Machine-learning estimates, not calculations

{"formula": "wurtzite beryllium oxide", "sg": "P6_3mc", "case": "As_O–P_O pair", "xc": "surrogate DFT-HSE06", "E_bind (positive means attraction) for Fermi level at the valence band maximum [eV]": -1.5}
{"formula": "wurtzite GaN", "sg": "P63mc", "case": "Ca on Ga's site next to Sc on Ga's site", "xc": "ML-estimated DFT-HSE06", "E_bind (positive means attraction) for Fermi level at the valence band maximum [eV]": 0.07}
{"formula": "HfZrO4", "sg": "Pc", "case": "N on O's site next to Si on O's site, an ordered alloy", "xc": "ML-DFT-HSE06", "E_bind (positive means attraction) for Fermi level at the host's own trapped hole's level [eV]": -3.86}
{"formula": "sinoite (disilicon dinitride oxide)", "case": "O_N–V_O pair", "xc": "ML-DFT-HSE06", "E_bind (positive means attraction) for O_N^{0} + V_O^{0} ⇌ (O_N–V_O)^{0} [eV]": 0.88}
{"formula": "cuprite copper(I) oxide", "case": "V_Cu–N_i pair", "xc": "estimated DFT-HSE06", "remark": "shallow levels aren't counted", "trap level Et − Ev (1+/0) [eV]": 0.76}
{"formula": "cubic BAs", "sg": "F-43m", "case": "N on As's site next to interstitial Cl", "xc": "ML-DFT-HSE06", "E_bind (positive means attraction) for N_As^{0} + Cl_i^{1+} ⇌ (N_As–Cl_i)^{1+} [eV]": 1.36}
{"formula": "boron nitride (BN)", "sg": "F-43m", "case": "Cl_i–O_i pair", "xc": "ML-DFT-HSE06", "E_bind (positive means attraction) for Fermi level at the valence band maximum [eV]": 1.22}
{"formula": "WSe2", "sg": "P63/mmc", "case": "Be migration by the interstitial mechanism, bulk 2H, charge 0", "xc": "ML-estimated DFT-r2SCAN", "migration barrier [eV]": 1.07}
{"formula": "β-gallium(III) oxide", "sg": "C2/m", "case": "K_Ga–Zr_Ga pair", "xc": "ML-DFT-HSE06", "remark": "shallow levels aren't counted", "trap level Et − Ev (2+/1+) [eV]": 0.36}
{"formula": "α-aluminum oxide", "case": "Be_Al–N_O pair", "xc": "surrogate DFT-HSE06", "E_bind (positive means attraction) for Be_Al^{0} + N_O^{1+} ⇌ (Be_Al–N_O)^{1+} [eV]": 2.01}
{"formula": "zinc-blende SiGe", "sg": "F-43m", "case": "Bi on Ge's site next to C on Si's site, an ordered alloy", "xc": "estimated DFT-HSE06", "E_bind (positive means attraction) for Bi_Ge^{1+} + C_Si^{0} ⇌ (Bi_Ge–C_Si)^{1+} [eV]": 0.18}
{"formula": "monoclinic ZrO2", "sg": "P21/c", "case": "Ca on Zr's site next to interstitial O", "xc": "estimated DFT-HSE06", "remark": "shallow levels aren't counted", "trap level Et − Ev (1+/0) [eV]": 0.84}
{"formula": "calcium fluoride (CaF2)", "sg": "Fm-3m", "case": "Mg_Ca–Y_Ca pair", "xc": "ML-estimated DFT-HSE06", "remark": "shallow levels aren't counted", "trap level Et − Ev (0/1−) [eV]": 8.78}
{"formula": "monoclinic HfO2", "sg": "P21/c", "case": "C on Hf's site next to Nb on Hf's site", "xc": "estimated DFT-HSE06", "E_bind (positive means attraction) for neutral defects [eV]": 0.4}
{"formula": "cadmium telluride (CdTe)", "sg": "F-43m", "case": "interstitial cobalt diffusion, zinc-blende, charge state +3", "xc": "ML-DFT-r2SCAN", "migration barrier [eV]": 0.76}
{"formula": "quartz-type germania", "case": "Mn_Ge–N_O pair", "xc": "ML-predicted DFT-HSE06", "E_bind (positive means attraction) for Fermi level at the host's own trapped hole's level [eV]": -0.43}
{"formula": "sphalerite zinc telluride", "case": "C_Zn–Cl_Te pair", "xc": "ML-estimated DFT-HSE06", "E_bind (positive means attraction) for Fermi level at the valence band maximum [eV]": -0.27}
{"formula": "TaN", "sg": "P-6m2", "case": "Au migration by the vacancy mechanism, WC-type, on N's site, paired with a vacancy of N", "xc": "ML-predicted DFT-r2SCAN", "migration barrier [eV]": 5.02}
{"formula": "hafnon (hafnium silicate)", "case": "Ti_Si–C_i pair", "xc": "ML-DFT-HSE06", "remark": "shallow levels aren't counted", "trap level Et − Ev (4+/2+) [eV]": 2.56}
{"formula": "low quartz (silica)", "case": "V_O–N_i pair", "xc": "ML-estimated DFT-HSE06", "remark": "shallow levels aren't counted", "trap depth Ec − Et (0/1−) [eV]": 2.28}
{"formula": "rock-salt magnesium oxide", "case": "Be_Mg–Cl_i pair", "xc": "ML-predicted DFT-HSE06", "E_bind (positive means attraction) for Be_Mg^{1+} + Cl_i^{1+} ⇌ (Be_Mg–Cl_i)^{2+} [eV]": 0.87}
{"formula": "diamond cubic Si", "sg": "Fd-3m", "case": "N on Si's site next to interstitial Li", "xc": "ML-DFT-HSE06", "E_bind (positive means attraction) for neutral defects [eV]": 1.45}
{"formula": "wurtzite AlN", "sg": "P63mc", "case": "Y on Al's site next to interstitial Mn", "xc": "ML-predicted DFT-HSE06", "E_bind (positive means attraction) for Y_Al^{0} + Mn_i^{3+} ⇌ (Y_Al–Mn_i)^{3+} [eV]": 0.32}
{"formula": "tin monoxide (SnO)", "sg": "P4/nmm", "case": "interstitial lanthanum diffusion, tetragonal, charge state +3", "xc": "estimated DFT-HSE06", "migration barrier [eV]": 1.07}